Surrogate-model predictions

Si2N2O (space group Cmc21), substitutional F on the O site immediately neighbouring Zn on the Si sublattice by ML-HSE06 → binding energy (Fermi level at the valence band's top) 0.95 eV
h-BN (space group P63/mmc), Ga in place of one B atom paired with an O_N substitution by surrogate HSE06 (remark: shallow levels aren't counted) → +1/0 level relative to the VBM 3.28 eV
β-Ga2O3, substitutional Sn on the Ga sublattice next to a N_i interstitial by ML-predicted HSE06 (remark: shallow levels aren't counted) → position of the +2/+1 level above the VBM 1.91 eV
zinc-blende SiGe, O interstitial directly beside the Cr interstitial, an ordered alloy by ML-HSE06 → stabilization energy of the pair in Cr_i(+1) + O_i(0) → Cr_i–O_i(+1) 0.5 eV